# Approximate values from a learned model for possibly hypothetical materials

When a neutral vacancy on the palladium sublattice in CoPd₂ intermetallic (Immm) (Pd-rich regime) is calculated with ML-r²SCAN, the defect formation enthalpy ΔHf is 1.43 eV.

We ran ML-r²SCAN+rVV10 with HSE06 band edges on fluorine replacing sulfur in niobium sulfide (NbS₃) (P1̄) (remark: further charges may be stable) and found that its (−/0) CTL above the VBM is 0.75 eV.

When a Ba₂HgO₂At₂(2 0 1̄) slab (C2/m) (from the bulk band edges) is calculated with ML-HSE06, the ionisation energy is 5.67 eV.

When ZrTiPd2Cu2Al2 (P-4m2) is calculated with ML-r²SCAN, the shear elastic modulus is 42.8 GPa.